Predictions of a model fitted to DFT for known or invented materials (not calculations):

ML-r2SCAN+rVV10 run on TeO2(101) [P4_12_12]/BaZrO3(110) [Pm-3m] (remark: this method failed a lab check) finished: work of separation = 1.1 J/m²